Formula; Symmetry; System; Functional; Remark; Result
triclinic Hf5 Na8 Ni3 O24 Sb1; #2; -; ML-HSE06; -; predicted band gap Eg 1.8 eV
monoclinic Nd1 O11 Sr2 V3; #14; -; ML-HSE06; 4f levels left out; predicted band gap Eg 5.0 eV
amorphous Ge0.31As0.1Te0.49S0.1; -; -; ML-r2SCAN+rVV10; a learned potential made the glass; formation energy per atom 0.0 eV per atom
P2/c InTaO4(110) covered by P42/mnm TiO2(110); -; -; ML-r2SCAN+rVV10 with HSE06 band edges; -; valence band discontinuity ΔEv (positive if higher in the film) 0.6 eV
tetragonal ordered LiIn0.5Ga0.5Te2; #82; -; ML-HSE06+D3; -; predicted band gap Eg 2.3 eV
NdTaO4; C2/c; (010) surface, from the bulk band edges; ML-HSE06; 4f levels left out; ionization potential 8.2 eV
Sr-terminated SrHfO3(101)–Al(111) interface; -; -; ML-r2SCAN+rVV10; this method failed a lab check; work of separation 1.1 J/m²
crystalline Nb3Ca/a-HfO2, interfacial oxygen 7 nm⁻²; -; -; ML-r²SCAN; a learned potential made the glass; unrelaxed work of separation 2.9 J/m²
Ta in W at 750 K; -; -; ML-r²SCAN; -; segregation free energy at grain boundaries (ΔF_seg) -0.2 eV
monoclinic F1 N2 Ni2; #15; -; ML-HSE06; -; predicted band gap Eg 0.1 eV
largely disordered Sc3Ni/a-HfO2; -; -; ML-r²SCAN; "a learned potential made the glass; this method failed a lab check"; gate electrode EWF 3.4 eV
AgCdGaS3; P2/m; -; ML-HSE06; -; electronic contribution to the dielectric constant 5.5
tetragonal Ag2 Ba2 La1 O8 Sb1; #123; -; ML-r²SCAN; -; formation energy from the elements -2.0 eV per atom
R-3c InF3(01-12)/Cmc21 MoP2(010) interface; -; -; ML-r2SCAN+rVV10; this method failed a lab check; work of separation 0.9 J/m²
HfNiSi; P-62m; (11-20) surface; ML-RPBE; -; RPBE adsorption energy of N -1.6 eV
single-layer α-In2Se3 (tetrahedral In down)/Ni(100); -; -; ML-r2SCAN+rVV10; -; unrelaxed work of separation W_sep 3.6 J/m²
tetragonal Mn3 O14 Sr2 V3 Zr1; #87; -; ML-r2SCAN+U; without LO-TO splitting; ω_max(Γ) 863 1/cm
amorphous Al0.32Sb0.37Te0.31; -; -; ML-r2SCAN+rVV10; a learned potential made the glass; formation energy per atom -0.2 eV per atom
a-YO1.09N0.27/InAlAs2 stack; -; -; ML-r2SCAN with hybrid band edges; "a learned potential made the glass; this method failed a lab check"; conduction band discontinuity ΔEc (positive if higher in the insulator) 1.3 eV
Zn0.625Mg0.375Se0.75Te0.25/In0.125Al0.4375Ga0.4375P heterojunction, coherently strained to (001)-oriented GaAs; -; -; ML-HSE06 with spin–orbit coupling; this method failed a lab check; valence band discontinuity ΔEv (positive if higher in the first layer) -0.1 eV
hexagonal C13 Re10 Ru3 (12-30); #174; -; ML-r²SCAN; -; surface formation energy 3.5 J/m²
Cu3W2O9; P-1; -; ML-r2SCAN+U; -; modulus of rigidity 29 GPa
YS deposited on ZnO(0001); -; -; ML-r2SCAN with HSE06 band edges; this method failed a lab check; electron injection barrier -0.2 eV
tetragonal ordered PbZr0.5Ti0.5O3; #82; -; ML-r²SCAN; -; conduction-band effective mass 1.2 m_e